Machine-learning estimates, not calculations

Task: estimate the surrogate HSE06 result for the Na interstitial and the Fe_i defect on neighbouring sites in monoclinic HfO2.
Answer: binding energy of the complex formed via Fe_i(+1) + Na_i(+1) → Fe_i–Na_i(+2) -0.13 eV